# Output of a DFT surrogate for real and hypothetical materials (not simulated directly)

1. Ta2Ti2SrO10 (space group P42/mnm, no. 136): ML-HSE predicted band gap 3.85 eV
2. I-42m Cu2ZnGeSe4(001) on P21/c ZrO2(111): ML-r²SCAN+rVV10 with HSE06 band edges VBO (Cu2ZnGeSe4 relative to ZrO2) 3.31 eV
3. Cd4Te2SeS (space group I-42m, no. 121), Cl_{i} center: an ML model of the study of a defect (r²SCAN+rVV10, against HSE06's band edges) (remark: further charges may be stable) defect formation energy for a midgap Fermi level, minimized over the allowed atomic chemical potentials 1.66 eV
4. (210) InHg2AgS4 surface (space group Pmn21, no. 31): ML-r²SCAN+rVV10 surface energy per unit area 0.39 J m-2
5. C10H11NO4S (space group P-1): ML-r²SCAN+rVV10 elastic shear modulus 5.8 GPa
6. BiIn5 (space group Cmmm, no. 65): ML-r²SCAN ΔHf 0.05 eV/atom
7. (111) RhCsF4 surface (space group C2/c, no. 15), from the bulk band edges: ML-HSE ionization potential (IP) 6.73 eV
8. Co2MnFeS4 (space group I-4): ML-HSE predicted band gap 1.96 eV
9. Fe6MoO12 (space group R-3), (0001) surface: ML-r²SCAN ionization potential (IP) 6.80 eV
10. (110) Ta4BGe8 surface (space group Pbam, no. 55): ML-RPBE adsorption energy of CO calculated with the RPBE functional -1.26 eV
11. Dy3CuSnSe7 (space group P63): ML-r²SCAN r2SCAN electronic dielectric constant 8.5
12. a-Si0.481N0.519:H (23 at.% H, ρ = 2.261 g/cm³): ML-r²SCAN (remark: a learned potential made the glass) total dielectric constant (electronic + ionic) 6.38
13. CdSeTe (Te fraction 0.3125)/ZnSSe (Se fraction 0.375) heterojunction, strained to InP (001): ML-HSE06 + SOC (remark: this method failed a lab check) CBO (ZnS0.625Se0.375 relative to CdSe0.6875Te0.3125) 0.60 eV
14. Co5Mo6Si7 (space group Cmcm, no. 63): ML-r²SCAN predicted band gap 0.00 eV
15. amorphous boron aluminum oxide (B0.84Al0.16O1.5): ML-r²SCAN (remark: a learned potential made the glass) total dielectric constant (electronic + ionic) 3.90
16. AlP0.875Sb0.125/In0.5Ga0.5P on GaAs(001): ML-HSE06 + SOC (remark: this method failed a lab check) VBO (AlP0.875Sb0.125 relative to In0.5Ga0.5P) -0.03 eV
17. GeTiTeO6 (space group P-31c, no. 163): ML-r²SCAN hole effective mass 0.74 mₑ
18. (11-1) Ga3BN4 surface (space group P1, no. 1), from the bulk band edges: ML-r²SCAN ionization potential (IP) 5.79 eV
19. Hf3Rh5/BP (001) Schottky junction: ML-r²SCAN interfacial energy 1.23 J m-2
20. BaCH5 (space group Pnma, no. 62): ML-HSE predicted band gap 3.66 eV
21. Zn3O2F2 (space group P21/c, no. 14): ML-r²SCAN and HSE06 static dielectric constant ε0 11.0
22. Cu3Pd4Cr (space group I4/mmm, no. 139): ML-r²SCAN ΔHf -0.13 eV/atom
23. PaBa2RbS5 (space group Immm, no. 71): ML-r²SCAN isotope-pure κph at room temperature, averaged over directions (BTE, r2SCAN) 1.04 W/mK
24. Zr20Zn9N30 (space group C2, no. 5): ML-r²SCAN ΔHf -1.42 eV/atom